Estimates, from a fitted model

compound | ML-estimated formation enthalpy [eV/at.]
Ce0.91La0.09O1.9 = -3.80
manganese tellurite (MnTeO3) = -1.54
MoIr2 = -0.30
sodium auride (NaAu) = -0.28
PH3CS3F6 = -1.32
SbI2 = -0.23
MnRbS2Cl7 = -1.05
CuH2 = 0.13
Y3Nd5 = -0.06
Mg5Si3 = -0.21
OsGa2 = -0.25
TiDy3Cl3O5 = -3.39
Nb5Te6 = -0.54
O0.8Te0.2 = -0.46
Co8Cd41 (R-3, rhombohedral) = 0.03
ReI4 (I4_1/amd, tetragonal) = -0.12
LaSbO5 = -2.36
CaTe0.05O0.95 (Fm-3m, cubic) = -3.24
Ta1.98Nb0.02H0.94 = -0.12
RuSrF6 = -2.81
IrC2 = 0.34
Li2Sr = -0.02
ZrBi2 = -0.46
In3Hf5 = -0.30